Estimates, from a fitted model

-- ML-estimated bulk modulus of the mercury magnesium sulfide Hg0.57Mg0.43S is 55 GPa
-- ML-estimated bulk modulus of the zinc manganese chromium oxide Zn0.5Mn0.5Cr2O4 is 210 GPa
-- ML-estimated bulk modulus of the aluminum mercury telluride Al2HgTe4 is 32 GPa
-- ML-estimated bulk modulus of the terbium gallium oxide TbGaO3 is 260 GPa